Values estimated by a neural network for possibly hypothetical materials (not first-principles results)

[an ML model of a dielectric-dependent hybrid+SOC] interface of SrSnO3 with CaSnO3, pseudomorphic on CaZrO3(001) (remark: this method failed a lab check): ΔEc (CaSnO3 relative to SrSnO3) = 0.26 eV
[an ML model of a dielectric-dependent hybrid+SOC] interface of PbTiO3 with La0.5Bi0.5AlO3, pseudomorphic on CaSnO3(001) (remark: this method failed a lab check): ΔEc (La0.5Bi0.5AlO3 relative to PbTiO3) = 0.93 eV
[an ML model of a dielectric-dependent hybrid+SOC] interface of SrHfO3 with BaSn0.75Ge0.25O3, pseudomorphic on Y0.5Bi0.5ScO3(001) (remark: this method failed a lab check): ΔEc (BaSn0.75Ge0.25O3 relative to SrHfO3) = -3.60 eV
[an ML model of a dielectric-dependent hybrid+SOC] interface of LaScO3 with LaGaO3, pseudomorphic on LaAl0.5Ga0.5O3(001) (remark: this method failed a lab check): ΔEc (LaGaO3 relative to LaScO3) = -0.52 eV
[an ML model of a dielectric-dependent hybrid+SOC] interface of β-Al1.5In0.5O3 with β-AlGaO3, pseudomorphic on β-Al0.75Ga1.25O3(001) (remark: this method failed a lab check): ΔEc (β-AlGaO3 relative to β-Al1.5In0.5O3) = 0.18 eV
[an ML model of a dielectric-dependent hybrid+SOC] interface of β-Al0.25Ga1.75O3 with β-Al1.25In0.25Ga0.5O3, pseudomorphic on β-In2O3(−201) (remark: this method failed a lab check): ΔEc (β-Al1.25In0.25Ga0.5O3 relative to β-Al0.25Ga1.75O3) = 0.56 eV
[an ML model of a dielectric-dependent hybrid+SOC] interface of LaLuO3 with KNbO3, pseudomorphic on KNbO3(001) (remark: this method failed a lab check): ΔEc (KNbO3 relative to LaLuO3) = -3.97 eV
[an ML model of a dielectric-dependent hybrid+SOC] interface of SrSnO3 with SrTiO3, pseudomorphic on BaZr0.5Sn0.5O3(001) (remark: this method failed a lab check): ΔEc (SrTiO3 relative to SrSnO3) = 0.13 eV
[an ML model of a dielectric-dependent hybrid+SOC] interface of Ba0.5Pb0.5Hf0.25Ti0.75O3 with LaYO3, pseudomorphic on SrTiO3(001) (remark: this method failed a lab check): ΔEc (LaYO3 relative to Ba0.5Pb0.5Hf0.25Ti0.75O3) = 3.48 eV
[an ML model of a dielectric-dependent hybrid+SOC] β-In0.5Ga1.5O3/β-In0.25Ga1.75O3 on β-Al0.25Ga1.75O3(010) (remark: this method failed a lab check): ΔEc (β-In0.25Ga1.75O3 relative to β-In0.5Ga1.5O3) = 0.28 eV
[an ML model of a dielectric-dependent hybrid+SOC] interface of YGa0.75Lu0.25O3 with LaAl0.75Sc0.25O3, pseudomorphic on SrTiO3(001) (remark: this method failed a lab check): ΔEc (LaAl0.75Sc0.25O3 relative to YGa0.75Lu0.25O3) = -0.11 eV
[an ML model of a dielectric-dependent hybrid+SOC] interface of β-In0.25Ga1.75O3 with β-Al0.75In0.25LuO3, pseudomorphic on β-Al0.75Ga1.25O3(010) (remark: this method failed a lab check): ΔEc (β-Al0.75In0.25LuO3 relative to β-In0.25Ga1.75O3) = 1.74 eV
[an ML model of a dielectric-dependent hybrid+SOC] interface of KTa0.5Nb0.5O3 with KNb0.25Sb0.75O3, pseudomorphic on KTa0.5Sb0.5O3(001) (remark: this method failed a lab check): ΔEc (KNb0.25Sb0.75O3 relative to KTa0.5Nb0.5O3) = -0.61 eV
[an ML model of a dielectric-dependent hybrid+SOC] interface of BaSn0.5Ge0.5O3 with Ba0.5Ca0.5TiO3, pseudomorphic on LaLuO3(001) (remark: this method failed a lab check): ΔEc (Ba0.5Ca0.5TiO3 relative to BaSn0.5Ge0.5O3) = 1.52 eV
[an ML model of a dielectric-dependent hybrid+SOC] interface of BaSn0.5Ti0.5O3 with La0.5Bi0.5ScO3, pseudomorphic on LaSc0.5In0.5O3(001) (remark: this method failed a lab check): ΔEc (La0.5Bi0.5ScO3 relative to BaSn0.5Ti0.5O3) = 0.11 eV
[an ML model of a dielectric-dependent hybrid+SOC] interface of LaAl0.5Y0.5O3 with PbSnO3, pseudomorphic on Sr0.5Pb0.5Zr0.25Hf0.75O3(001) (remark: this method failed a lab check): ΔEc (PbSnO3 relative to LaAl0.5Y0.5O3) = -3.00 eV
[an ML model of a dielectric-dependent hybrid+SOC] interface of β-Al1.5In0.25Ga0.25O3 with β-AlIn0.25Ga0.75O3, pseudomorphic on β-Al0.5Ga1.5O3(001) (remark: this method failed a lab check): ΔEc (β-AlIn0.25Ga0.75O3 relative to β-Al1.5In0.25Ga0.25O3) = -0.35 eV
[an ML model of a dielectric-dependent hybrid+SOC] interface of β-Al1.5Ga0.5O3 with β-Ga2O3, pseudomorphic on β-Ga2O3(010) (remark: this method failed a lab check): ΔEc (β-Ga2O3 relative to β-Al1.5Ga0.5O3) = -1.45 eV
[an ML model of a dielectric-dependent hybrid+SOC] interface of PbHf0.25Ti0.75O3 with PbSnO3, pseudomorphic on BaZr0.75Sn0.25O3(001) (remark: this method failed a lab check): ΔEc (PbSnO3 relative to PbHf0.25Ti0.75O3) = 0.14 eV
[an ML model of a dielectric-dependent hybrid+SOC] interface of KTa0.5Nb0.5O3 with K0.5Ag0.5NbO3, pseudomorphic on Ba0.5Sr0.5TiO3(001) (remark: this method failed a lab check): ΔEc (K0.5Ag0.5NbO3 relative to KTa0.5Nb0.5O3) = -0.21 eV
[an ML model of a dielectric-dependent hybrid+SOC] interface of LaAl0.25Y0.75O3 with Ba0.5Sr0.5ZrO3, pseudomorphic on LaIn0.25Y0.75O3(001) (remark: this method failed a lab check): ΔEc (Ba0.5Sr0.5ZrO3 relative to LaAl0.25Y0.75O3) = -1.52 eV
[an ML model of a dielectric-dependent hybrid+SOC] interface of Ba0.5Ca0.5TiO3 with Ba0.5Sr0.5TiO3, pseudomorphic on NdGaO3(001) (remark: this method failed a lab check): ΔEc (Ba0.5Sr0.5TiO3 relative to Ba0.5Ca0.5TiO3) = -0.02 eV
[an ML model of a dielectric-dependent hybrid+SOC] LaAlO3/La0.5Bi0.5Sc0.5In0.5O3 on PbHfO3(001) (remark: this method failed a lab check): ΔEc (La0.5Bi0.5Sc0.5In0.5O3 relative to LaAlO3) = -0.40 eV
[an ML model of a dielectric-dependent hybrid+SOC] LaScO3/SrZr0.25Sn0.75O3 on Ba0.5Pb0.5Hf0.25Sn0.75O3(001) (remark: this method failed a lab check): ΔEc (SrZr0.25Sn0.75O3 relative to LaScO3) = -1.47 eV
[an ML model of a dielectric-dependent hybrid+SOC] interface of β-Al0.25Ga1.75O3 with β-Ga2O3, pseudomorphic on β-In0.25Ga1.75O3(010) (remark: this method failed a lab check): ΔEc (β-Ga2O3 relative to β-Al0.25Ga1.75O3) = -0.22 eV
[an ML model of a dielectric-dependent hybrid+SOC] interface of CaSnO3 with Ba0.5Ca0.5TiO3, pseudomorphic on SrTiO3(001) (remark: this method failed a lab check): ΔEc (Ba0.5Ca0.5TiO3 relative to CaSnO3) = -0.78 eV
[an ML model of a dielectric-dependent hybrid+SOC] interface of KTa0.5Nb0.5O3 with BaHf0.5Sn0.5O3, pseudomorphic on PrScO3(001) (remark: this method failed a lab check): ΔEc (BaHf0.5Sn0.5O3 relative to KTa0.5Nb0.5O3) = 3.18 eV
[an ML model of a dielectric-dependent hybrid+SOC] interface of BaSnO3 with PbHfO3, pseudomorphic on KNbO3(001) (remark: this method failed a lab check): ΔEc (PbHfO3 relative to BaSnO3) = 0.74 eV
[an ML model of a dielectric-dependent hybrid+SOC] interface of β-Al1.25Ga0.75O3 with β-Al0.75Ga1.25O3, pseudomorphic on β-AlIn0.25Ga0.75O3(001) (remark: this method failed a lab check): ΔEc (β-Al0.75Ga1.25O3 relative to β-Al1.25Ga0.75O3) = -0.49 eV
[an ML model of a dielectric-dependent hybrid+SOC] interface of K0.5Ag0.5NbO3 with Sr0.5Pb0.5TiO3, pseudomorphic on PbSnO3(001) (remark: this method failed a lab check): ΔEc (Sr0.5Pb0.5TiO3 relative to K0.5Ag0.5NbO3) = 0.40 eV
[an ML model of a dielectric-dependent hybrid+SOC] interface of BaHf0.25Ti0.75O3 with BaSnO3, pseudomorphic on Ba0.5Pb0.5ZrO3(001) (remark: this method failed a lab check): ΔEc (BaSnO3 relative to BaHf0.25Ti0.75O3) = -0.88 eV
[an ML model of a dielectric-dependent hybrid+SOC] interface of AgNbO3 with YSc0.25In0.75O3, pseudomorphic on Ba0.5Pb0.5TiO3(001) (remark: this method failed a lab check): ΔEc (YSc0.25In0.75O3 relative to AgNbO3) = 2.49 eV